# Estimates from a network trained on simulations (not simulated directly)

According to ML-r2SCAN, Bi₄ZrS₄ [I4̄2m, no. 121] (remark: without LO-TO splitting) has a highest Γ-point phonon frequency of 308 1/cm. According to ML-r2SCAN, GeSe [Cmc2₁, no. 36] (remark: without LO-TO splitting) has a highest Γ-point phonon frequency of 240 1/cm. At the ML-r2SCAN level, NaZnN [P4/nmm] (remark: without LO-TO splitting) shows a highest Γ-point phonon frequency of 553 1/cm. According to ML-r2SCAN, CsAg₃F₆ [P1, no. 1] (remark: without LO-TO splitting) has a highest Γ-point phonon frequency of 440 1/cm. According to ML-r2SCAN, HfMnGe [P6̄2m, no. 189] (remark: without LO-TO splitting) has a highest Γ-point phonon frequency of 283 1/cm. At the ML-r²SCAN+U level, LaFeGe₂O₇ [P2₁/c, no. 14] (remark: without LO-TO splitting) shows a highest Γ-point phonon frequency of 867 1/cm. According to ML-r2SCAN, AgOsCl6 [R-3] (remark: without LO-TO splitting) has a highest Γ-point phonon frequency of 351 1/cm. At the ML-r2SCAN level, C₁₂H₈CuIN₂ [P1̄, no. 2] (remark: without LO-TO splitting) shows a highest Γ-point phonon frequency of 3108 1/cm.